Task: estimate the ML-HSE06 hybrid DFT result for ZnGeOS [P21/m].
Answer: electronic polarizability volume 10.2 Å³ per formula unit